Surrogate-model predictions

compound & space group & system & method & remark & result \\
\hline
wurtzite ZnO & - & Na_Zn-Na_i complex & surrogate HSE06 & - & fixed-charge binding energy (q = 0) 0.74 eV \\
4H-SiC & - & As_Si-Se_C complex & surrogate HSE06 & - & pair binding energy at total charge 0 0.8 eV \\
zinc-blende BAs & - & Ca replacing a B atom paired with a Mo atom occupying a B site & ML-predicted HSE06 & - & binding energy associated with Ca_B(-1) + Mo_B(0) → Ca_B–Mo_B(-1) 0.23 eV \\
wurtzite AlN & - & interstitial N atom with the Zn_Al substitutional defect as its nearest neighbour & ML-predicted HSE06 & - & binding energy (positive if they attract) (Zn_Al(0) + N_i(+2) → Zn_Al–N_i(+2)) 1.82 eV \\
bixbyite In2O3 & - & N at a site normally held by O directly beside Be substituting for In & ML-predicted HSE06 & - & binding energy (positive if they attract) (Be_In(-1) + N_O(+3) → Be_In–N_O(+2)) 2.83 eV \\
monoclinic HfO2 & - & Cu on the Hf sublattice paired with Nb at a site normally held by Hf at nearest-neighbour distance & estimated HSE06 & - & pair binding energy (Cu_Hf(-3) + Nb_Hf(-1) → Cu_Hf–Nb_Hf(-4)) -0.41 eV \\
zinc-blende GaSb & - & nearest-neighbor pair of phosphorus substituting for antimony and magnesium replacing a gallium atom & ML-estimated HSE06 & - & binding energy evaluated at mid-gap 0.41 eV \\
rhombohedral LaAlO3 & - & Hf on Al's site next to K on La's site & estimated HSE06 & - & binding energy (attraction positive) for Hf_Al(+1) + K_La(0) → Hf_Al–K_La(+1) 0.12 eV \\
silicon (Si) & - & vanadium interstitial defect complexed with a Cu interstitial defect & ML-predicted HSE & - & pairing energy for Cu$_{\mathrm{i}}^{+}$ + vanadium$_{\mathrm{i}}^{+}$ ⇌ (Cu$_{\mathrm{i}}$-vanadium$_{\mathrm{i}}$)$^{2+}$ (isolated defects minus complex) 0.09 eV \\
beta-Ga2O3 & C2/m & nearest-neighbour pair of Zr at a site normally held by Ga and the Mo-on-Ga substitution & ML-HSE06 & - & complex binding energy, Mo_Ga(+2) + Zr_Ga(+1) → Mo_Ga–Zr_Ga(+3) -0.67 eV \\
rutile TiO2 & - & Ta substituting for Ti beside a Hf atom occupying a Ti site & ML-HSE06 & - & defect-pair binding energy for Hf_Ti(0) + Ta_Ti(0) → Hf_Ti–Ta_Ti(0) -0.01 eV \\
germanium & - & Bi replacing a Ge atom next to N substituting for Ge & estimated HSE06 & - & stabilization energy of the pair in Bi_Ge(+1) + N_Ge(-1) → Bi_Ge–N_Ge(0) 1.32 eV \\
rutile GeO2 & - & Al on Ge's site next to C on O's site & ML-predicted HSE06 & shallow levels aren't counted & +5/+3 level, VBM-referenced 1.18 eV \\
rock-salt MgO & - & Sb on Mg's site next to interstitial H & ML-HSE06 & - & binding energy (positive if they attract) (between neutral defects) 2.8 eV \\
InGaZnO4 & P2/m & first-neighbour pair formed by one Na atom in an interstitial position and W substituting for Zn, an ordered alloy & surrogate HSE06 & shallow levels aren't counted & transition level above valence band (+3/+2) 2.37 eV \\
zinc-blende SiGe & F-43m & first-neighbour pair formed by the F_i defect and one Cr atom in an interstitial position, an ordered alloy & ML-HSE06 & - & defect-pair binding energy for Cr_i(+2) + F_i(-1) → Cr_i–F_i(+1) 1.03 eV \\
h-BN & P63/mmc & nearest-neighbour pair of Y substituting for B and one Sc atom in place of a host B atom & ML-estimated HSE06 & shallow levels aren't counted & +2/+1 thermodynamic level (from VBM) 0.15 eV \\
ZrO2 & - & interstitial Sn atom in charge state 0, tetragonal & ML-estimated HSE06 & - & migration enthalpy 1.31 eV \\
cuprite (Cu2O) & - & In at a Cu site paired with a vacancy on the Cu site & ML-estimated HSE06 & - & binding energy (positive if they attract) (In_Cu(+1) + v_Cu(-1) → In_Cu–v_Cu(0)) 0.88 eV \\
theta-Al2O3 & - & Sn on Al's site next to interstitial Cu & ML-estimated HSE06 & - & association energy for Sn_Al(+1) + Cu_i(+1) → Sn_Al–Cu_i(+2) -0.43 eV \\
wurtzite BeO & P63mc & nearest-neighbour pair of the Cl_O substitutional defect and the Mg-on-Be substitution & estimated HSE06 & shallow levels aren't counted & +2/+1 level relative to the VBM 0.31 eV \\
litharge-type SnO & - & interstitial W atom, q = 0 & ML-predicted HSE06 & - & rate-limiting migration barrier 1.39 eV \\
SnO2 & - & Ge on interstitial sites carrying total charge 0, rutile & ML-r2SCAN & - & kinetic barrier to long-range diffusion 0.58 eV \\
α-quartz SiO2 & - & Be on Si's site next to P on Si's site & ML-HSE06 & - & binding energy when E_F lies at mid-gap 2.49 eV \\
cubic Y2O3 & Ia-3 & Sc on Y's site next to interstitial C & ML-HSE06 & shallow levels aren't counted & ε(0/-1) − E_V 3.74 eV \\
HfSiO4 & I41/amd & complex of a Ta atom occupying a Hf site and Y at a Hf site & surrogate HSE06 & - & fixed-charge binding energy (q = -2) -0.2 eV \\
CdTe & - & Si_Cd–V_Cd complex in charge state 0, zinc-blende & ML-predicted r2SCAN & - & activation energy for migration 1.98 eV \\
In0.5Ga0.5As, with In and Ga in alternate (001) planes (the real alloy is mostly random) & - & complex of C at an As site and Zr in place of one In atom & ML-predicted HSE06 & - & binding energy (Fermi level at mid-gap) 0.37 eV \\
HfZrO4 & Pc & one N atom in place of a host O atom as a nearest neighbour of As occupying one Hf site, an ordered alloy & estimated HSE06 & shallow levels aren't counted & +6/+4 charge-state transition energy above the VBM 0.95 eV \\
hexagonal La2O3 & - & complex of the C-on-O substitution and the C-on-O substitution at nearest-neighbour separation & ML-estimated HSE06 & - & association energy for C_O(0) + C_O(0) → C_O–C_O(0) 3.75 eV \\
wurtzite GaN & P63mc & Cl atom at an interstitial site paired with a Cl interstitial & ML-estimated HSE06 & - & complex binding energy with E_F at the conduction band's bottom 0.36 eV \\
ZB GaAs & - & B-on-Ga substitution paired with Cd substituting for Ga at nearest-neighbour distance & ML-HSE06 & - & binding energy (positive if they attract) (Fermi level at the conduction band's bottom) 0.11 eV \\